The (211) surface of NaBa4B3N6 in Im-3m was studied in ML-r²SCAN, where its VBM depth below vacuum equals 2.4 eV.
The (100) surface of Mg3Se2S in Cmc21 was studied in ML-r2SCAN+rVV10, where its VBM depth below vacuum equals 6.7 eV.
Within ML-r2SCAN+D4, the (01-12) face of rhombohedral CsICl2 in R-3m is found to have a VBM depth below vacuum of 6.3 eV.
The (10-11) surface of Ac2CdGeO6 in R32 was studied in ML-r²SCAN, where its VBM depth below vacuum equals 5.0 eV.
The (311) surface of Ba2TiSnO6 in Fm-3m was studied in ML-r²SCAN, where its VBM depth below vacuum equals 5.3 eV.
The (112) surface of GdVO4 in Cmcm was studied in ML-r²SCAN, where its VBM depth below vacuum equals 7.2 eV.
The (100) face of tetragonal ordered Sn0.5Ge0.5O2 in I4_1md was studied in ML-r²SCAN, where its VBM depth below vacuum equals 7.9 eV.
The (111) face of monoclinic Nd2MnAlO6 in C2/m was studied in ML-r²SCAN (remark: 4f levels left out), where its VBM depth below vacuum equals 5.0 eV.
Within ML-r²SCAN, the (0001) surface of Li3GeS in R-3m is found to have a VBM depth below vacuum of 2.7 eV.
The (001) face of orthorhombic ZnSO3 in Pnma was studied in ML-r2SCAN+rVV10, where its VBM depth below vacuum equals 6.9 eV.
Within ML-r2SCAN+rVV10, the (010) face of orthorhombic Rb2LaNdS4 in Cmmm (remark: 4f levels left out) is found to have a VBM depth below vacuum of 3.4 eV.
Within ML-r²SCAN, the (0001) surface of V4SiSe8 in R3m is found to have a VBM depth below vacuum of 5.0 eV.
The (20-1) face of monoclinic RbGaS2 in C2/c was studied in ML-r²SCAN, where its VBM depth below vacuum equals 5.2 eV.
Within ML-r²SCAN, the (10-10) face of trigonal K2SN2 in P-3m1 is found to have a VBM depth below vacuum of 2.8 eV.
Within ML-r²SCAN, the (001) face of tetragonal CaLi2SnS4 in P-42m is found to have a VBM depth below vacuum of 5.7 eV.
Within ML-r²SCAN, the (010) surface of FrAgI2 in C2/c is found to have a VBM depth below vacuum of 5.5 eV.
Within ML-r²SCAN, the (111) face of tetragonal Cu2CdGe3S8 in P-4 is found to have a VBM depth below vacuum of 5.6 eV.
Within ML-r²SCAN, the (102) face of tetragonal SrCd2BeS4 in I-42m is found to have a VBM depth below vacuum of 5.7 eV.
The (100) face of monoclinic Rb2RhCl5 in P2_1/c was studied in ML-r2SCAN+rVV10, where its VBM depth below vacuum equals 5.3 eV.
Within ML-r²SCAN, the (010) face of orthorhombic BaLaAlO4 in P2_12_12_1 is found to have a VBM depth below vacuum of 4.7 eV.
Within ML-r²SCAN, the (012) surface of AlTaO4 in Pnma is found to have a VBM depth below vacuum of 7.6 eV.
Within ML-r2SCAN+rVV10, the (110) surface of Cu2Mn13Te14 in P2221 is found to have a VBM depth below vacuum of 5.1 eV.
The (0001) surface of SrBeBiH in P3m1 was studied in ML-r2SCAN+rVV10, where its VBM depth below vacuum equals 3.4 eV.
The (01-14) face of trigonal K3NaAg12S8 in P-3m1 was studied in ML-r²SCAN, where its VBM depth below vacuum equals 4.7 eV.
The (010) face of orthorhombic SrTe3 in Aea2 was studied in ML-r2SCAN+rVV10, where its VBM depth below vacuum equals 4.9 eV.
Within ML-r2SCAN+rVV10, the (100) surface of C11H12N4 in C2/c is found to have a VBM depth below vacuum of 4.8 eV.
Within ML-r2SCAN+rVV10, the (0001) face of rhombohedral Pb2SeI2 in R-3m is found to have a VBM depth below vacuum of 6.2 eV.
Within ML-r²SCAN, the (10-3) face of monoclinic CaMgSe2 in P2_1 is found to have a VBM depth below vacuum of 5.5 eV.
Within ML-r²SCAN, the (11-20) face of rhombohedral Al2Se3 in R-3c is found to have a VBM depth below vacuum of 6.4 eV.
The (101) face of tetragonal Zn4SnTe4 in I-42m was studied in ML-r²SCAN, where its VBM depth below vacuum equals 4.9 eV.
Within ML-r2SCAN+rVV10, the (103) face of orthorhombic PdZrF8 in Pmn2_1 is found to have a VBM depth below vacuum of 9.3 eV.
Within ML-r²SCAN, the (100) face of orthorhombic TiBiTe in Pnma is found to have a VBM depth below vacuum of 4.5 eV.